- RbKMnV$_2$O$_7$ (P4$_2$/mnm): ML-r²SCAN+U hole effective mass 17.1 mₑ
- AsO(ClO$_3$) (Pca2$_1$): ML-r²SCAN+rVV10 hole effective mass 8.6 mₑ
- AuV2O6 (P-1): ML-r²SCAN+U hole effective mass 2.51 mₑ
- Li$_2$SrPbCl$_6$ (R3): ML-r²SCAN+rVV10 hole effective mass 4.1 mₑ
- BiTlCl$_6$ (C2): ML-r²SCAN+rVV10 hole effective mass 2.90 mₑ
- KBSe$_3$ (I$\bar{4}$2m): ML-r²SCAN+rVV10 hole effective mass 0.99 mₑ
- K$_2$AgSb (Amm2): ML-r²SCAN+rVV10 hole effective mass 2.05 mₑ
- V$_5$O$_6$(BO$_3$) (C2): ML-r2SCAN hole effective mass 9.3 mₑ
- Y$_8$Hf$_3$Mg$_4$ZrO$_{24}$ (Pc): ML-r2SCAN hole effective mass 4.2 mₑ
- LiNbO$_2$F$_2$ (P2$_1$/c): ML-r2SCAN hole effective mass 4.9 mₑ
- NaH9C8O5 (C2/c): ML-r²SCAN+rVV10 hole effective mass 6.7 mₑ
- triclinic C9H6DyN3O7 (P-1, #2): ML-r²SCAN+rVV10 hole effective mass 10.9 mₑ
- Dy$_9$NbS$_9$F$_{21}$ (P1): ML-r²SCAN+rVV10 hole effective mass 9.0 mₑ
- Lu$_2$SnS$_5$ (Imm2): ML-r²SCAN+rVV10 hole effective mass 0.98 mₑ
- La$_4$N$_2$S$_3$ (C2/c): ML-r2SCAN hole effective mass 1.82 mₑ
- CaB2TeO6 (P-1): ML-r2SCAN hole effective mass 3.3 mₑ
- Zn2PbO4 (Pbam): ML-r2SCAN hole effective mass 2.01 mₑ
- Y$_{11}$GeW$_{12}$O$_{48}$ (P1): ML-r²SCAN+U hole effective mass 12.7 mₑ
- Pb$_5$HfO$_8$ (P2$_1$2$_1$2): ML-r2SCAN hole effective mass 2.34 mₑ
- LiScNiPb (F$\bar{4}$3m): ML-r2SCAN hole effective mass 0.36 mₑ
- KLiAl$_2$Br$_8$ (P$\bar{3}$): ML-r²SCAN+rVV10 hole effective mass 4.1 mₑ
- Mg$_3$YP$_3$ (P2$_1$/c): ML-r²SCAN+rVV10 hole effective mass 0.58 mₑ
- Sr2Ag(PO4)2 (C2/m): ML-r2SCAN hole effective mass 3.17 mₑ
- RuSbS (P21): ML-r2SCAN hole effective mass 1.41 mₑ
- Sr$_3$Co$_3$W$_2$I$_3$O$_{24}$ (P312): ML-r2SCAN hole effective mass 19.4 mₑ
- CsLi$_6$Be$_6$Cr$_2$BiO$_{17}$ (P2$_1$/c): ML-r2SCAN hole effective mass 9.0 mₑ
- C$_6$H$_6$IKO$_4$S (P2$_1$/c): ML-r²SCAN+rVV10 hole effective mass 6.7 mₑ
- LaIn$_2$AlSe$_6$ (I$\bar{4}$3m): ML-r²SCAN+rVV10 hole effective mass 1.56 mₑ
- K5CuO2S (P4/mmm): ML-r2SCAN hole effective mass 6.8 mₑ
- FrRbHg$_2$I$_6$ (Cm): ML-r²SCAN+rVV10 hole effective mass 1.10 mₑ
- Zr$_2$N$_2$Te (Pnma): ML-r²SCAN+rVV10 hole effective mass 0.46 mₑ
- Sn$_2$TaO$_5$ (I4$_1$/amd): ML-r²SCAN+U hole effective mass 1.72 mₑ